ML-r2SCAN gives O-terminated diamond(001) with a Zn overlayer an interface energy of -2.15 J/m².
ML-r2SCAN gives GaN(000-1) with a ZrSi overlayer an interface energy of 0.62 J/m².
ML-r2SCAN predicts that ZnO(0001) with a MgAu overlayer has an interface energy of -2.05 J/m².
ML-r2SCAN gives HfGa2 on GaAs(110) an interface energy of 0.93 J/m².
ML-r2SCAN gives c-BN(001) with a Pd3Pb overlayer an interface energy of 4.88 J/m².
ML-r2SCAN gives W2B on CdTe(001) an interface energy of 2.08 J/m².
ML-r2SCAN predicts that SiGe(001) with a Pd3Sn overlayer has an interface energy of 0.10 J/m².
ML-r2SCAN gives Fe on 4H-SiC(0001) an interface energy of 4.31 J/m².
ML-r2SCAN gives AlGaN2(0001) with a Pt overlayer an interface energy of 0.01 J/m².
ML-r2SCAN gives AlSb(001) with a Mo3Si overlayer an interface energy of 1.54 J/m².
ML-r2SCAN predicts that ZnTe(001) with a Ca5Sb3 overlayer has an interface energy of -0.90 J/m².
ML-r2SCAN predicts that InAlP2(110) with an Au5Sn overlayer has an interface energy of 0.32 J/m².
ML-r2SCAN predicts that Si(110) with an AuCu3 overlayer has an interface energy of 0.75 J/m².
ML-r2SCAN gives PdTe2 on CdZnTe2(001) an interface energy of 0.63 J/m².
ML-r2SCAN predicts that In2AsP(110) with a TiS overlayer has an interface energy of 0.85 J/m².
ML-r2SCAN gives GaP(001) with a TaPd2 overlayer an interface energy of 0.70 J/m².